Values estimated by a neural network for real and hypothetical materials:

When the Lu–Li antisite pair in tetragonal LiLuF4 (charge: 0) is calculated with ML-DFT (r2SCAN), the energy to exchange two nearby atoms is 2.53 eV.

We ran ML-DFT (r2SCAN) on the Zr–K antisite pair in K3La3ZrO8 [R-3m, #166] (charge: 0) and found that its energy to exchange two nearby atoms is 2.57 eV.

When the Hf–Mg antisite pair in MgHfO3 [Pnma, #62] (charge: 0) is calculated with ML-DFT (r2SCAN), the energy to exchange two nearby atoms is 0.97 eV.

We ran ML-r²SCAN+U on the Mg–Cu antisite pair in LaCu3Mg4O12 [Im-3, #204] (charge: 0) and found that its energy to exchange two nearby atoms is 1.12 eV.

When the In–Ta antisite pair in double perovskite Ba2InTaO6 (charge: 0) is calculated with ML-DFT (r2SCAN), the energy to exchange two nearby atoms is 1.14 eV.

When the Sn–Ti antisite pair in Co2TiSn [Fm-3m, #225] (charge: 0) is calculated with ML-DFT (r2SCAN), the energy to exchange two nearby atoms is 2.28 eV.

We ran ML-DFT (r2SCAN) on Zn and Rh on each other's sites in Zn2Fe3RhO8 [R-3m] (charge: 0) and found that its energy to exchange two nearby atoms is 0.50 eV.

We ran ML-r²SCAN+rVV10 on the Al–C antisite pair in AlC [P-3, #147] (charge: 0) and found that its energy to exchange two nearby atoms is 5.19 eV.

When the Rh–Zn antisite pair in Y4Rh3Zn [Pmmm, #47] (charge: 0) is calculated with ML-DFT (r2SCAN), the energy to exchange two nearby atoms is 0.26 eV.

We ran ML-r²SCAN+rVV10 on the Mo–Te antisite pair in Si5Te4Mo6As5 [I4/mmm, #139] (charge: 0) and found that its energy to exchange two nearby atoms is 4.87 eV.

When Li and V on each other's sites in Li2VF6 [P-31m] (charge: 0) is calculated with ML-DFT (r2SCAN), the energy to exchange two nearby atoms is 3.29 eV.

We ran ML-r²SCAN+rVV10 on the Au–As antisite pair in BaSrAsAu [C2, #5] (charge: 0) and found that its energy to exchange two nearby atoms is 0.69 eV.

We ran ML-DFT (r2SCAN) on the Ta–Zn antisite pair in ZnTa2(P2O7)3 [P21/c, #14] (charge: 0) and found that its energy to exchange two nearby atoms is 1.51 eV.

When the Ho–Ti antisite pair in HoTiAl [P4/nmm, #129] (charge: 0) is calculated with ML-DFT (r2SCAN), the energy to exchange two nearby atoms is 1.35 eV.

When Ti and Si on each other's sites in TiSi3O8 [P3221] (charge: 0) is calculated with ML-DFT (r2SCAN), the energy to exchange two nearby atoms is 0.31 eV.

We ran ML-DFT (r2SCAN) on the La–Ir antisite pair in LaIr2Si [I41/amd, #141] (charge: 0) and found that its energy to exchange two nearby atoms is 5.05 eV.

We ran ML-DFT (r2SCAN) on the Al–Be antisite pair in Be8Al16ZnCu7 [P-42m, #111] (charge: 0) and found that its energy to exchange two nearby atoms is 0.05 eV.

We ran ML-DFT (r2SCAN) on the Hf–C antisite pair in Hf3CN [Fddd, #70] (charge: 0) and found that its energy to exchange two nearby atoms is 9.74 eV.

We ran ML-r²SCAN+rVV10 on Te and S on each other's sites in TeS [P-6m2] (charge: 0) and found that its energy to exchange two nearby atoms is 0.19 eV.

We ran ML-DFT (r2SCAN) on the B–Rh antisite pair in YRh2B2 [Fddd, #70] (charge: 0) and found that its energy to exchange two nearby atoms is 2.25 eV.

We ran ML-r²SCAN+U on the Al–Mn antisite pair in MnAlF5 [Cmcm, #63] (charge: 0) and found that its energy to exchange two nearby atoms is 1.55 eV.

When the La–Ge antisite pair in La3GeTe2 [P-62m, #189] (charge: 0) is calculated with ML-DFT (r2SCAN), the energy to exchange two nearby atoms is 5.33 eV.

When the Ni–Mg antisite pair in Mg7NiO8 [P4/nmm, #129] (charge: 0) is calculated with ML-DFT (r2SCAN), the energy to exchange two nearby atoms is 0.21 eV.

We ran ML-DFT (r2SCAN) on the La–Zr antisite pair in ZrLa5Al3 [P21/m, #11] (charge: 0) and found that its energy to exchange two nearby atoms is 0.57 eV.